Estimates for ideal, clean interfaces

1. Ag(111) in contact with Ta-terminated Ta₂N(0001): ML-r2SCAN+rVV10 (remark: this method has passed no lab check, and failed one on pairs that react) work of separation 3.22 J/m2
2. MgB₂(101̄1)/Au(110) interface: ML-r2SCAN+rVV10 work of separation 2.35 J/m2